compound; space group; system; method; result
hexagonal Hf3Zr2Al3; #193; -; ML-DFT-r2SCAN; modulus of elasticity in tension 169 GPa
tetragonal FePd4Zn2Ge; #123; -; ML-DFT-r2SCAN; μ_0M_s 0.070 T
orthorhombic LiRhBP3O11; #62; -; ML-r²SCAN+U; hole effective mass along [001] 11.5 mₑ
monoclinic NaNiHP2O7; #14; -; ML-DFT-HSE06; reflectance in the transparent region below the gap 0.0555
trigonal In6Fe2Sn5Pd8Ru2; #156; -; ML-DFT-r2SCAN; DOS at E_F 0.402 per eV per atom
cubic ZrNiTe; #216; at 300 K; ML-DFT-r2SCAN; anharmonic phonon line width in % of frequency (heat-capacity-weighted average) 0.90
monoclinic BaPa2S6; #12; -; ML-r²SCAN+rVV10; density 4.91 g/cc
GaP(100) on a Zr3GeO8(001) substrate; -; -; ML-r²SCAN+rVV10; interfacial dipole 0.65 eV